Estimates, from a fitted model

# ML-estimated Debye temperature [K]
EuAs12Os4 | 329
LaAlRh | 238
Rh<sub>3</sub>B | 369
GeS<sub>3</sub> | 217
GdHSb5 | 196
Al<sub>2.128</sub>B<sub>2</sub>Ga<sub>0.532</sub>Rh<sub>5</sub> [P4/mbm] | 441
Pb<sub>3</sub>Ga<sub>3</sub>SbSn<sub>2</sub>O<sub>14</sub> | 316
MnBi<sub>3</sub>Ni | 120